# A fitted model's guesses (not calculations)

RuAl (110)/ThH2-type Pt2Si (112) by ML-r2SCAN+rVV10 (remark: this method failed a lab check) → work of separation 3.75 J/m²
film of trigonal Se (10-10) on monoclinic As2Te3 (001) by ML-r2SCAN+rVV10 (remark: this method failed a lab check) → work of separation 0.28 J/m²
a-Hf0.37Al0.34Ti0.29O1.83 by ML-r2SCAN with HSE06's shift (remark: a learned potential made the glass; this method failed a lab check) → estimated Tauc gap 4.31 eV
amorphous SiO2/HfO2 with an oxide layer of 50% Tc and 50% Sc by ML-r2SCAN meta-GGA (remark: a learned potential made the glass; this method failed a lab check; the HfO2 is largely crystalline) → threshold shift -0.208 V
AgVP2S6 (P2/c), neutral Ag vacancy, Ag-rich by ML-r2SCAN+rVV10 → formation energy 0.95 eV
KAsO3 (P-1) by ML-r2SCAN meta-GGA → electronic permittivity 2.47
amorphous Si63Cu22Al15 oxide by ML-r2SCAN+rVV10 (remark: a learned potential made the glass) → density 2.74 g/cm³
a-SiO2 with a RhTa metal gate by ML-r2SCAN meta-GGA (remark: a learned potential made the glass) → unrelaxed work of separation 1.46 J/m²
non-crystalline Zn28In13.8Ga2.8Mg1.4O54.1 by ML-r2SCAN meta-GGA (remark: a learned potential made the glass) → static dielectric constant 13.6
Ca3WO6 (R-3) by ML-r2SCANh → static dielectric constant 12.9
amorphous Si69Ga31 oxynitride with 70% N by ML-r2SCAN meta-GGA (remark: a learned potential made the glass) → static dielectric constant 9.1
cubic Ag6TiGeO8 (F-43m) by ML-r2SCAN meta-GGA → plasma frequency 1.05 eV
orthorhombic Ga4S3 (Pnnm) by ML-r2SCAN and r2SCAN+rVV10 → static dielectric constant 21.6
a-SiO2/(W,Ti)O_x/a-HfO2 (W:Ti = 75:25 in the interlayer) by ML-r2SCAN meta-GGA (remark: a learned potential made the glass; this method failed a lab check; the HfO2 is largely crystalline) → threshold shift -0.191 V
amorphous Ti35S27Te38 by ML-r2SCAN meta-GGA (remark: a learned potential made the glass) → static dielectric constant 25.5
V3MoFe2 (P4/mmm) by ML-r2SCAN meta-GGA → resistivity at 300 K 20.3 μΩ cm
trigonal Hf2IrPtRh2 (P3) by ML-r2SCAN meta-GGA → plasma frequency 3.13 eV
Ba0.5Pb0.5Hf0.75Ti0.25O3/KTa0.75Nb0.25O3 heterojunction on a (001) NaNb0.75Sb0.25O3 substrate by an ML model of a dielectric-dependent hybrid + spin-orbit coupling (remark: this method failed a lab check) → hole barrier from the first layer into the second 1.03 eV
a-Al0.46Si0.26Mg0.19Ti0.09O1.58 by an ML model of a learned potential → density 2.75 g/cm³
monoclinic Hf3Se4 (C2/m) by ML-r2SCAN meta-GGA → mean linear thermal expansion at 300 K 10.7 ppm/K
monoclinic Li3In10P3Se16 (P21) by ML-r2SCAN+rVV10 → hole mass 2.73 m_e
Cu2Sb/Si (111) interface by ML-r2SCAN with HSE06 band edges (remark: this method failed a lab check) → electron barrier 0.56 eV
orthorhombic La3GaO6 (Cmc21), Fe-for-Ga substitution by ML-HSE06 hybrid DFT (remark: further charges may be stable) → transition level above valence band (+1/0) 1.05 eV
rhombohedral GeC (R3m), Al-for-Ge substitution by ML-r2SCAN with HSE06 band edges (remark: further charges may be stable) → transition level above valence band (+1/0) 0.01 eV